According to ML-r2SCAN with HSE06's shift, a-Si$_{33.2}$La$_{3.1}$Al$_{2.3}$O$_{35}$N$_{26.4}$ (remark: a learned potential made the glass; this method failed a lab check) has a predicted band gap energy by the Tauc method of 5.14 eV. According to ML-r2SCAN with HSE06's shift, a-Sr$_{19.2}$Lu$_{8.7}$Si$_{8.3}$Mg$_{7.4}$O$_{56.3}$ (remark: a learned potential made the glass; this method failed a lab check) has a predicted band gap energy by the Tauc method of 4.92 eV. At the ML-r2SCAN with HSE06's shift level, amorphous Ti50Al42Nb8 oxide (remark: a learned potential made the glass; this method failed a lab check) shows a predicted band gap energy by the Tauc method of 4.15 eV. At the ML-r2SCAN with HSE06's shift level, amorphous arsenic-antimony-tellurium-selenium (23 at.% As, 21 at.% Sb, 6 at.% Te and 50 at.% Se) (remark: a learned potential made the glass; this method failed a lab check) shows a predicted band gap energy by the Tauc method of 1.26 eV. According to ML-r2SCAN with HSE06's shift, amorphous Co55S45 oxynitride with 29% N (remark: a learned potential made the glass; this method failed a lab check) has a predicted band gap energy by the Tauc method of 3.73 eV. At the ML-r2SCAN with HSE06's shift level, a-La$_{28.2}$Mg$_{9.8}$Ta$_{2.9}$O$_{59.2}$ (remark: a learned potential made the glass; this method failed a lab check) shows a predicted band gap energy by the Tauc method of 4.98 eV. According to ML-r2SCAN with HSE06's shift, amorphous Hf35Al31Mg21Ti13 oxide (remark: a learned potential made the glass; this method failed a lab check) has a predicted band gap energy by the Tauc method of 4.44 eV. At the ML-r2SCAN with HSE06's shift level, amorphous arsenic-selenium-sulfur (4 at.% As, 48 at.% Se and 48 at.% S) (remark: a learned potential made the glass; this method failed a lab check) shows a predicted band gap energy by the Tauc method of 1.84 eV. According to ML-r2SCAN with HSE06's shift, amorphous Hf59Ti35Al6 oxide (remark: a learned potential made the glass; this method failed a lab check) has a predicted band gap energy by the Tauc method of 4.27 eV. At the ML-r2SCAN with HSE06's shift level, amorphous Fe oxynitride with 46% N (remark: a learned potential made the glass; this method failed a lab check) shows a predicted band gap energy by the Tauc method of 2.86 eV. At the ML-r2SCAN with HSE06's shift level, amorphous Zr18S57Se25 (remark: a learned potential made the glass; this method failed a lab check) shows a predicted band gap energy by the Tauc method of 1.79 eV. At the ML-r2SCAN with HSE06's shift level, a-Mg$_{21.6}$Al$_{15.5}$Ti$_{6}$O$_{56.9}$ (remark: a learned potential made the glass; this method failed a lab check) shows a predicted band gap energy by the Tauc method of 4.61 eV. At the ML-r2SCAN with HSE06's shift level, glassy Hf0.43Sr0.42Zr0.15O0.63N0.63 (remark: a learned potential made the glass; this method failed a lab check) shows a predicted band gap energy by the Tauc method of 3.13 eV. At the ML-r2SCAN with HSE06's shift level, a-La$_{28.24}$Ti$_{7.74}$Pb$_{1.93}$Te$_{0.77}$O$_{61.32}$ (remark: a learned potential made the glass; this method failed a lab check) shows a predicted band gap energy by the Tauc method of 4.15 eV. At the ML-r2SCAN with HSE06's shift level, amorphous Ti54Te46 oxide (remark: a learned potential made the glass; this method failed a lab check) shows a predicted band gap energy by the Tauc method of 3.62 eV. At the ML-r2SCAN with HSE06's shift level, a-La$_{33.5}$Sr$_{14.4}$O$_{27.1}$N$_{25}$ (remark: a learned potential made the glass; this method failed a lab check) shows a predicted band gap energy by the Tauc method of 2.51 eV. At the ML-r2SCAN with HSE06's shift level, a-Ta$_{11.6}$Al$_{11.3}$Hf$_{5.3}$Si$_{5}$O$_{66.7}$ (remark: a learned potential made the glass; this method failed a lab check) shows a predicted band gap energy by the Tauc method of 5.02 eV. According to ML-r2SCAN with HSE06's shift, amorphous gallium-germanium-tellurium (18 at.% Ga, 24 at.% Ge and 58 at.% Te) (remark: a learned potential made the glass; this method failed a lab check) has a predicted band gap energy by the Tauc method of 0.65 eV. At the ML-r2SCAN with HSE06's shift level, amorphous Hf63Ta23Si14 oxide (remark: a learned potential made the glass; this method failed a lab check) shows a predicted band gap energy by the Tauc method of 5.06 eV. According to ML-r2SCAN with HSE06's shift, amorphous La64Nb36 oxide (remark: a learned potential made the glass; this method failed a lab check) has a predicted band gap energy by the Tauc method of 4.70 eV. According to ML-r2SCAN with HSE06's shift, amorphous Ti26Zr26Co25La23 oxide (remark: a learned potential made the glass; this method failed a lab check) has a predicted band gap energy by the Tauc method of 4.26 eV. According to ML-r2SCAN with HSE06's shift, a-(Ga$_{0.82}$La$_{0.18}$)$_{2}$O$_{3}$ (remark: a learned potential made the glass; this method failed a lab check) has a predicted band gap energy by the Tauc method of 4.02 eV. At the ML-r2SCAN with HSE06's shift level, a-Y$_{18}$Hf$_{8.8}$Nb$_{6.3}$Si$_{2.1}$O$_{64.7}$ (remark: a learned potential made the glass; this method failed a lab check) shows a predicted band gap energy by the Tauc method of 4.60 eV. According to ML-r2SCAN with HSE06's shift, amorphous Si58Ta21Al12Hf9 oxide (remark: a learned potential made the glass; this method failed a lab check) has a predicted band gap energy by the Tauc method of 5.27 eV. According to ML-r2SCAN with HSE06's shift, a-Mg$_{37}$Pb$_{13}$O$_{50}$ (remark: a learned potential made the glass; this method failed a lab check) has a predicted band gap energy by the Tauc method of 3.10 eV. At the ML-r2SCAN with HSE06's shift level, a-Si$_{14}$Ti$_{11.5}$Al$_{9.4}$O$_{65.1}$ (remark: a learned potential made the glass; this method failed a lab check) shows a predicted band gap energy by the Tauc method of 4.47 eV. At the ML-r2SCAN with HSE06's shift level, a-Si$_{26.7}$Zn$_{9.9}$O$_{63.4}$ (remark: a learned potential made the glass; this method failed a lab check) shows a predicted band gap energy by the Tauc method of 4.85 eV. According to ML-r2SCAN with HSE06's shift, a-Ca$_{21.5}$Si$_{15.1}$Al$_{9.1}$O$_{32}$N$_{22.3}$ (remark: a learned potential made the glass; this method failed a lab check) has a predicted band gap energy by the Tauc method of 4.41 eV. According to ML-r2SCAN with HSE06's shift, amorphous tin-arsenic-selenium (23 at.% Sn, 33 at.% As and 44 at.% Se) (remark: a learned potential made the glass; this method failed a lab check) has a predicted band gap energy by the Tauc method of 0.88 eV. At the ML-r2SCAN with HSE06's shift level, amorphous zirconium-gallium-tellurium (43 at.% Zr, 20 at.% Ga and 37 at.% Te) (remark: a learned potential made the glass; this method failed a lab check) shows a predicted band gap energy by the Tauc method of 1.87 eV. At the ML-r2SCAN with HSE06's shift level, a-Si$_{12.2}$Ta$_{9.5}$In$_{6.9}$Ti$_{4.3}$O$_{67.1}$ (remark: a learned potential made the glass; this method failed a lab check) shows a predicted band gap energy by the Tauc method of 4.52 eV. At the ML-r2SCAN with HSE06's shift level, a-Hf$_{27.6}$Mg$_{6}$Si$_{3.7}$O$_{50.8}$N$_{11.9}$ (remark: a learned potential made the glass; this method failed a lab check) shows a predicted band gap energy by the Tauc method of 4.19 eV.